Sr₅TeS₄ (C2/m) / ML-r2SCAN+rVV10 / hole eff. mass: 0.77 m_e
La2Mn6Sb2Pb2O19 (P21/c) / ML-r2SCAN+U / hole eff. mass: 6.1 m_e
SrZn₂As₂ (P3̄m1) / ML-HSE06 with spin-orbit coupling where it matters, averaged at 300 K, over all directions / HSE06 mean hole effective mass m_h*: 0.33 m_e
SbTeSe₂ (P1) / ML-r2SCAN+rVV10 / hole eff. mass: 0.65 m_e